These calculated values have been blurred a little, so none is exact.

The approximate HSE06 value of the binding energy (positive if they attract) (between neutral defects) for the N_{O}-Fe_{Ga} associate in monoclinic Ga2O3 is about -0.01 eV.
Evaluating the binding energy (positive if they attract) (between neutral defects) for the C_{i}-In_{Si} associate in diamond cubic Si with approximate HSE06 gives 1.15 eV.
This section concerns the Y_{Hf}-B_{Si} associate in zircon-type HfSiO4, whose binding energy (positive if they attract) (between neutral defects) in approximate HSE06 is about 1.67 eV.
For the H_{i}-C_{i} associate in diamond cubic Si, we find the approximate HSE06 binding energy (positive if they attract) (between neutral defects) to be about 2.9 eV.
We report the approximate HSE06 binding energy (positive if they attract) (between neutral defects) for the Y_{Zr}-La_{Zr} associate in ZrSiO4 (#141) as 0.4 eV.
In approximate HSE06, the binding energy (positive if they attract) (between neutral defects) associated with the Si_{Hf}-Sc_{Hf} associate in baddeleyite-type HfO2 is about 0.91 eV.
Checked the approximate HSE06 binding energy (positive if they attract) (between neutral defects) for Te on As's site next to a vacancy of Ga in CuAu-I ordered InGaAs2 (P-4m2, an ordered alloy) (remark: v_Ga can rearrange into a lower defect) and got about 1.7 eV.
The approximate HSE06 functional places the binding energy (positive if they attract) (between neutral defects) for the Ge_{Al}-Ge_{Al} associate in α-Al2O3 (#167) at about 1.39 eV.
Approximate HSE06 binding energy (positive if they attract) (between neutral defects) for the V_{O}-V_{O} associate in monoclinic HfO2 (#14): 0.58 eV.
Approximate HSE06 | Be on Ga's site next to a vacancy of As in CuAu-I ordered InGaAs2 (P-4m2, an ordered alloy) | binding energy (positive if they attract) (between neutral defects) | about 1.4 eV
For the binding energy (positive if they attract) (between neutral defects) for interstitial F next to interstitial H in diamond-cubic Ge (Fd-3m), the approximate HSE06 value is about 1.3 eV.
The entry for the Mg_{In}-C_{O} associate in cubic In2O3 (remark: C_O–Mg_In(+3) has rearranged away from the named sites) records the approximate HSE06 binding energy (positive if they attract) (between neutral defects) as about 3.5 eV.
With exchange and correlation described by approximate HSE06, the binding energy (positive if they attract) (between neutral defects) for the Ge_{Si}-B_{Si} associate in β-Si3N4 is about 0.9 eV.
Here the binding energy (positive if they attract) (between neutral defects) for the V_{O}-V_{O} associate in wurtzite ZnO is given by approximate HSE06 as -0.15 eV.
Entry for the H_{i}-H_{i} associate in HfSiO4 (#141): approximate HSE06 binding energy (positive if they attract) (between neutral defects) = about 4.2 eV.
For the binding energy (positive if they attract) (between neutral defects) for Ge on In's site next to Zr on In's site in bixbyite In2O3 (Ia-3), the approximate HSE06 value is -0.2 eV.
The approximate HSE06 functional places the binding energy (positive if they attract) (between neutral defects) for the Zr_{Hf}-La_{Hf} associate in monoclinic HfO2 at -0.31 eV.
